Crystal; Theory; Electron barrier height [eV]
Ir(111) on HfSiO4(100) (zircon structure); ML-r2SCAN+rVV10 with HSE06 band edges; 3.27
bismuth oxide (010) (bismite structure)–osmium(0001) interface; ML-r2SCAN+rVV10 with HSE06 band edges; 1.27
alumina(11−20) (corundum structure)–CuAu(101) interface; ML-r2SCAN+rVV10 with HSE06 band edges; 3.50
Pd(111) on Al2SiO5(101) (andalusite structure); ML-r2SCAN+rVV10 with HSE06 band edges; 3.46
strontium oxide (001) (rock salt structure)–gold(111) interface; ML-r2SCAN+rVV10 with HSE06 band edges; 3.25
lanthanum scandate (100) (orthorhombic perovskite structure)–zinc(0001) interface; ML-r2SCAN+rVV10 with HSE06 band edges; 2.24
CuPd(110) on CaO(110) (rock salt structure); ML-r2SCAN+rVV10 with HSE06 band edges; 2.59
magnesium oxide (110) (rock salt structure)–Cu3Au(111) interface; ML-r2SCAN+rVV10 with HSE06 band edges; 3.26
CoAl(110) on BAs(110) (zinc blende structure); ML-r2SCAN+rVV10 with HSE06 band edges; 1.42
Si-terminated lanthanum oxyorthosilicate (010) (X1 oxyorthosilicate structure)–thallium(0001) interface; ML-r2SCAN+rVV10 with HSE06 band edges; 2.01
beryllium oxide (11−20) (wurtzite structure)–rhenium(0001) interface; ML-r2SCAN+rVV10 with HSE06 band edges; 5.18
Al2SiO5(001) (andalusite structure)–thallium(0001) interface; ML-r2SCAN+rVV10 with HSE06 band edges; 3.14
Bi(0001) on LaAlO3(11−20) (rhombohedral perovskite structure); ML-r2SCAN+rVV10 with HSE06 band edges; 1.85
calcium tungstate (112) (scheelite structure)–titanium nitride (001) interface; ML-r2SCAN+rVV10 with HSE06 band edges; 0.61
potassium bromide (001) (rock salt structure)–gold(111) interface; ML-r2SCAN+rVV10 with HSE06 band edges; 3.19
magnesium titanate (10−14) (ilmenite structure)–niobium(110) interface; ML-r2SCAN+rVV10 with HSE06 band edges; 0.82